Within ML-r2SCAN, cesium hexafluoroplatinate(IV) [P-3m1, trigonal] (at 300 kelvin) is found to have a frequency at which the normalised accumulated lattice thermal conductivity reaches 90% of 95 cm-1. Within ML-r2SCAN, Sc2OSeF2 [R-3m, rhombohedral] (at 300 kelvin) is found to have a frequency at which the normalised accumulated lattice thermal conductivity reaches 90% of 225 cm-1.